Predictions of a model fitted to DFT for possibly hypothetical materials (not simulated directly):

At the ML-r2SCAN+rVV10 level, monolayer α-In2Se3 (octahedral In down) on IrO2(110) shows a work of separation without relaxation of 0.96 J/m². According to ML-r2SCAN+rVV10, glassy S-Se-Ge (38 at.% Se and 5 at.% Ge, balance S) (remark: a learned potential made the glass) has a tensile modulus of 10.6 GPa. At the ML-r²SCAN level, glassy Si31.1Y6.4O43.7N18.7 (remark: a learned potential made the glass) shows an estimated bandgap energy with band tails included of 3.65 eV. At the ML-r2SCAN+rVV10 with HSE06 band edges level, the trigonal HfSe2(0001)/rhombohedral Ba3Nb2O8(01-12) interface shows a valence band discontinuity ΔE_v (positive if higher in HfSe2) of 1.24 eV. At the ML-r²SCAN level, melt-quenched amorphous Fe-B-Ga (20 at.% B and 4 at.% Ga, balance Fe) (remark: a learned potential made the glass) shows a per-atom formation energy of 0.02 eV/atom. At the ML-r²SCAN level, glassy Ge19.8Ti15.6O52.3N12.3 (remark: a learned potential made the glass) shows a ΔE_form of -2.13 eV/atom. According to ML-r2SCAN+rVV10 with HSE06 band edges, a tetragonal CuAl2(211) contact to monoclinic LaTaO4(100), coincidence cell 2 (remark: this method failed a lab check) has an n-type Schottky barrier height of 0.32 eV. At the ML model of the study of adsorption in HSE06 (starting from r2SCAN's structures) level, the (001) face of Ba6As2N (space group P21/c, No. 14) shows a ΔE_ads(OH) at the HSE06 level of -2.24 eV. According to ML-r2SCAN+rVV10, the body-centered cubic Li(100)/inverse perovskite Ti3InN(100) interface (remark: this method failed a lab check) has a work of separation per unit area of 1.81 J/m². According to ML-r²SCAN, PdN4O2F8 (space group C2/m, No. 12) has a directionally averaged lattice thermal conductivity κ_l at room temperature for a monoisotopic composition (Peierls–Boltzmann equation, r2SCAN) of 1.19 W/mK. At the ML-HSE06, on the structure from r2SCAN+rVV10 level, YO(SbO4) (space group Pnma) shows a clamped-ion dielectric permittivity ε(∞) of 3.11. According to ML-r²SCAN, ScMg4NbRh4 (space group Cmmm, No. 65) has an ω_p of 3.08 eV. At the ML-r2SCAN+rVV10 level, the cubic LaRh2(110)/trigonal SiO2(10-10) interface (remark: this method failed a lab check) shows a work of separation per unit area of 3.11 J/m². According to ML-r2SCAN+rVV10, Ge(H2PO4)(PO4) (space group P21/c, No. 14) has an effective mass (holes) of 6.4 mₑ. According to ML-r2SCAN+rVV10, amorphous La42Hf40Y18 oxide (remark: a learned potential made the glass) has a tensile modulus of 105 GPa. According to ML-r2SCAN+rVV10, KCaIBr2 (space group P21/m) has an estimated band gap E_g of 4.69 eV. At the ML-r²SCAN level, NaYCr2O8 (space group I-4m2, No. 119) shows an estimated band gap E_g of 2.41 eV. According to ML-HSE, the (11-3) face of SrPdSc2O6 (space group P21/c, No. 14) (from the bulk band edges) has an ionization potential of 6.52 eV. According to ML-r2SCAN with HSE06 band edges, the InGaAs2(001)/VP4 interface (remark: this method failed a lab check) has an n-type Schottky barrier height of 0.01 eV. According to ML-r2SCAN+rVV10, MgZnCd2Se4 (space group P3m1, No. 156) has a conduction-band effective mass of 0.144 mₑ. At the ML-r²SCAN level, Pd8PtAu10I (space group Pm, No. 6) shows an E_form of -0.06 eV/atom. At the ML-r2SCAN+rVV10 level, Cd14GeSe16 (space group Cm, No. 8) shows a low-frequency dielectric constant of 10.5. At the ML-HSE level, the (01-1) surface of NiFe2Te2O10 (space group P-1) (from the bulk band edges) shows an ionization potential of 8.48 eV. At the ML-r2SCAN+U level, CuZnAs2O7 (space group Pbam) (remark: without LO-TO splitting) shows a highest Γ-point phonon frequency of 938 cm^-1.